Surrogate-model predictions

When a nearest-neighbor pair of a lanthanum atom occupying a hafnium site and carbon substituting for oxygen in HfSiO4 (I41/amd) is calculated with ML-predicted HSE06 (remark: shallow levels aren't counted), the +5/+3 level, VBM-referenced is 2.1 eV.

When Al at a Sn site paired with substitutional Lu on the Sn sublattice in litharge-type SnO is calculated with estimated HSE06, the binding energy, neutral complex from neutral partners is 0.63 eV.

When In at a site normally held by Al as a nearest neighbour of substitutional Sn on the Al site in corundum (Al2O3) is calculated with estimated HSE06, the association energy for In_Al(-2) + Sn_Al(-1) → In_Al–Sn_Al(-3) is 0.1 eV.

We ran surrogate HSE06 on the F_O substitutional defect next to Li at an interstitial site in monoclinic HfO2 and found that its binding energy (positive if they attract) (F_O(+1) + Li_i(+1) → F_O–Li_i(+2)) is -0.19 eV.

When the Cl_i-Ge_i pair in rutile GeO2 is calculated with ML-estimated HSE06, the stabilization energy of the pair in Cl_i(-1) + Ge_i(+2) → Cl_i–Ge_i(+1) is 1.78 eV.

We ran surrogate r2SCAN meta-GGA on migration of the vanadium interstitial in zincblende InP (neutral charge state) and found that its migration barrier is 1.02 eV.

We ran ML-estimated HSE06 on substitutional Zn on the Ga sublattice next to interstitial Ni in β-Ga2O3 and found that its binding energy (positive if they attract) (Zn_Ga(0) + Ni_i(+2) → Zn_Ga–Ni_i(+2)) is 0.55 eV.

When O on C's site next to Sb on C's site in 4H-SiC (P63mc) is calculated with surrogate HSE06, the binding energy with the Fermi level at the conduction band's bottom is 1.38 eV.

When the Cl_O-N_i complex in monoclinic ZrO2 (P21/c) is calculated with ML-HSE06, the E_B (neutral) is 2.76 eV.

We ran ML-estimated HSE06 on Cd occupying one Si site immediately neighbouring the Cu_i defect in silicon and found that its complex binding energy for total charge -1 is 1.2 eV.

When La on the Co site paired with a Co vacancy in CoSi2 (fluorite-type) is calculated with ML-predicted r2SCAN, the migration barrier is 2.97 eV.

We ran estimated r2SCAN on Y migration by the vacancy mechanism in Rh (Fm-3m) (fcc, on Rh's site, paired with a vacancy of Rh) and found that its energy barrier for diffusion (excluding formation) is 2.07 eV.

When substitutional Li on the Ga site paired with Ga occupying one As site at nearest-neighbour distance in cubic GaAs is calculated with ML-predicted HSE06, the binding energy associated with Ga_As(0) + Li_Ga(-1) → Ga_As–Li_Ga(-1) is 1.09 eV.

When the Cr_i-N_i complex in wurtzite GaN (P63mc) is calculated with ML-predicted HSE06 (remark: shallow levels aren't counted), the transition level above valence band (+2/+1) is 1.3 eV.

When the nearest-neighbour pair of one Y atom in place of a host Sr atom and Ga on the Ti sublattice in tetragonal SrTiO3 (I4/mcm) is calculated with surrogate HSE06, the binding energy for Ga_Ti(-1) + Y_Sr(+1) → Ga_Ti–Y_Sr(0) is -0.06 eV.

We ran ML-estimated HSE06 on the C_O-Cl_i complex in cubic Y2O3 (Ia-3) and found that its charge-neutral pair binding energy is 2.31 eV.